According to ML-r2SCAN+rVV10 with HSE06 band edges, I-42d AgGaS2(101) on Fd-3m Ge(111) has a valence offset (film less substrate) of -1.4 eV.